Estimated by a model fitted to DFT

formula & space group & case & theory & result \\
\hline
tetragonal strontium titanate & - & beryllium at the strontium position complexed with gallium at the strontium position (Be(Sr)–Ga(Sr)) & surrogate HSE06 & pair binding energy (Be(Sr) (q = +1) + Ga(Sr) (q = +1) + h⁺ → (Be(Sr)-Ga(Sr)) (q = +3), positive means attraction) 0.24 eV \\
theta-Al2O3 & C2/m & vacancy of Al next to interstitial O & surrogate HSE06 & pair binding energy (v(Al) (q = -2) + O(i) (q = 0) → (v(Al)-O(i)) (q = -2), positive means attraction) 1.64 eV \\
beta-Ga2O3 & C2/m & Sn on Ga's site next to interstitial K & ML-HSE06 & pair binding energy (Sn(Ga) (q = +1) + K(i) (q = +1) → (Sn(Ga)-K(i)) (q = +2), positive means attraction) -0.38 eV \\
m-zirconia & - & iron at the zirconium position complexed with niobium at the zirconium position (Fe(Zr)–Nb(Zr)) & ML-predicted HSE06 & pair binding energy (Fe(Zr) (q = -2) + Nb(Zr) (q = -1) → (Fe(Zr)-Nb(Zr)) (q = -3), positive means attraction) -0.29 eV \\